Compound & Method & Remark & Estimated optical band gap E$_g$ from the Tauc plot [eV] \\
\hline
non-crystalline Ge$_{41}$Sb$_{14}$Se$_{45}$ & ML-r2SCAN with HSE06's shift & a learned potential made the glass; this method failed a lab check & 0.7 \\
amorphous La93Si7 oxide & ML-r2SCAN with HSE06's shift & a learned potential made the glass; this method failed a lab check & 5.0 \\
non-crystalline ZrScO$_x$N$_y$ (Zr:Sc = 75:25, O:N = 50:50) & ML-r2SCAN with HSE06's shift & a learned potential made the glass; this method failed a lab check & 3.0 \\
non-crystalline Si$_{0.71}$P$_{0.22}$Y$_{0.07}$O$_{2.075}$ & ML-r2SCAN with HSE06's shift & a learned potential made the glass; this method failed a lab check & 7.1 \\